Surrogate-model predictions for materials that may not exist (not simulated directly):

formula; method; remark; barrier height for holes going from Hg0.25Cd0.6875Mg0.0625Te to CdTe [eV]
junction between Hg0.25Cd0.6875Mg0.0625Te and CdTe, strained to CdTe (001); ML-HSE06 + SOC; this method failed a lab check; 0.1